Neural-network predictions for real and hypothetical materials (not first-principles results):

Nb4Ru5Ni4 in I4/m was studied in ML-DFT-r2SCAN, where its density of states at the Fermi level with spin-orbit coupling equals 0.71 per eV per atom. Within ML-DFT-r2SCAN, Zn₅Ga₆ in C2/m, No. 12 is found to have a density of states at the Fermi level with spin-orbit coupling of 0.273 per eV per atom.